Sn₃Y₅La₆Te₁₀ in P1 | ML-DFT (r2SCAN) | G 29.5 GPa
Fm-3m SrCl2(111) on R3m GeTe(11-20), fit 2 | ML-r2SCAN+rVV10 with HSE06 band edges | valence band offset of SrCl₂ with respect to GeTe -3.38 eV
V₂Ga₅–Si (001) interface | ML-r2SCAN with HSE06 band edges (remark: this method failed a lab check) | Schottky barrier Φ_n 0.50 eV
a-Al₂O₃ with an Au₃Pt overlayer, with 2 O/nm² at the interface | ML-DFT (r2SCAN) (remark: a learned potential made the glass) | unrelaxed W_ad 1.55 J m-2
AgCd2AlS4 in I-42m, Cr on Al's site | ML-r2SCAN with HSE06 band edges (remark: further charges may be stable) | E(+/0) - E_VBM 1.05 eV
K5Rb3SnBAs5 in C2 | ML-r2SCAN+rVV10 | predicted VBM–CBM gap 1.19 eV
amorphous GaGeSiTe (atomic ratio Ga:Ge:Si:Te = 5:14:15:66) | ML-r2SCAN+D3 (remark: a learned potential made the glass) | energy of formation 0.01 eV/atom
amorphous GeSbTeSe (atomic ratio Ge:Sb:Te:Se = 6:64:17:13) | ML-r2SCAN+rVV10 (remark: a learned potential made the glass) | modulus of elasticity in tension 27.4 GPa
Co₄Na₅O₉ in C2/m | ML-r2SCAN+U | bulk elastic modulus 132 GPa
CaSb₃(110) surface in C2/m | ML-r2SCAN+rVV10 | workfunction 4.04 eV
Ge₈O₇S in P-1 | ML-r2SCAN+rVV10 | hole effective mass 1.14 m_0
CsMo(AsO4)2 in P-1, Cs on As's site | ML-hybrid DFT (HSE06) (remark: further charges may be stable) | E(+/0) - E_VBM 1.09 eV